Estimated by a model fitted to DFT

## bcc Li(111) covered by cubic Fe(100)
ML-r2SCAN+rVV10 results
work of separation: 2.32 J m⁻²

## tetragonal Zr2Ni(110) covered by cubic DyH2(111)
ML-r2SCAN+rVV10 results
work of separation: 2.2 J m⁻²

## rhombohedral Ga2O3(0001) covered by orthorhombic SrSn(010)
ML-r2SCAN+rVV10 results
remark: this method failed a lab check: work of separation
work of separation: 1.93 J m⁻²

## cubic BeS(100) covered by tetragonal HfO2(100)
ML-r2SCAN+rVV10 results
work of separation: 1.59 J m⁻²

## Im-3m Ta(111) on R-3m Ge4As2Te7(0001)
ML-r2SCAN+rVV10 results
remark: this method failed a lab check: work of separation
work of separation: 3.35 J m⁻²

## sulvanite-type Cu3TaTe4(100) covered by orthorhombic Sb2Se3(100)
ML-r2SCAN+rVV10 results
work of separation: 0.43 J m⁻²

## tetragonal Nb5Ge3(211) covered by monoclinic TaSb2(20-1)
ML-r2SCAN+rVV10 results
work of separation: 2.2 J m⁻²

## rhombohedral MgPSe3(0001) covered by body-centered tetragonal In(110)
ML-r2SCAN+rVV10 results
remark: this method failed a lab check: work of separation
work of separation: 0.32 J m⁻²

## Nb(110) on SiO2(0001) (quartz structure)
ML-r2SCAN+rVV10 results
remark: this method failed a lab check: a work of adhesion's change between two substrates
work of separation: 0.31 J m⁻²

## Ir(111) on ZrC(001) (rock salt type)
ML-r2SCAN+rVV10 results
remark: this method has passed no lab check, and failed one on pairs that react
work of separation: 3.46 J m⁻²

## hexagonal C(0001) covered by L12 VIr3(111)
ML-r2SCAN+rVV10 results
work of separation: 0.48 J m⁻²

## cubic BaTe(100) covered by tetragonal Hf3Si2(110)
ML-r2SCAN+rVV10 results
remark: this method failed a lab check: work of separation
work of separation: 1.15 J m⁻²

## Cmcm VB(010) on C2/m Ga2O3(100)
ML-r2SCAN+rVV10 results
remark: this method failed a lab check: work of separation
work of separation: 2.86 J m⁻²

## orthorhombic FeAl3Si2(110) covered by cubic SrPd2(111)
ML-r2SCAN+rVV10 results
work of separation: 2.23 J m⁻²

## tetragonal Cu2ZnGeS4(110) covered by rock-salt NdTe(100)
ML-r2SCAN+rVV10 results
remark: this method failed a lab check: work of separation
work of separation: 0.95 J m⁻²

## Na(110) on ReB2(10−10) (rhenium diboride type)
ML-r2SCAN+rVV10 results
remark: this method has passed no lab check, and failed one on pairs that react
work of separation: 1.99 J m⁻²

## hexagonal WN(10-10) covered by tetragonal NbAs(101)
ML-r2SCAN+rVV10 results
work of separation: 1.78 J m⁻²

## P-6m2 NbN(10-10) on Pm-3m YPt3(100)
ML-r2SCAN+rVV10 results
work of separation: 2.8 J m⁻²

## R-3m Bi4Se3(0001) on Imm2 Cu2SnTe3(101)
ML-r2SCAN+rVV10 results
work of separation: 0.46 J m⁻²

## orthorhombic VB(001) covered by cubic Ca(100)
ML-r2SCAN+rVV10 results
work of separation: 2.32 J m⁻²

## tetragonal CrO2(101) covered by CsCl-type NdZn(111)
ML-r2SCAN+rVV10 results
work of separation: 3.72 J m⁻²

## tetragonal Ca4Sb2O(001) covered by fcc Pb(100)
ML-r2SCAN+rVV10 results
remark: this method failed a lab check: work of separation
work of separation: 0.58 J m⁻²

## P4/mmm FeNi(101) on Fm-3m NdTe(100)
ML-r2SCAN+rVV10 results
work of separation: 2 J m⁻²

## Cd(0001) on HfN(001) (rock salt type)
ML-r2SCAN+rVV10 results
remark: this method has passed no lab check, and failed one on pairs that react
work of separation: 1.62 J m⁻²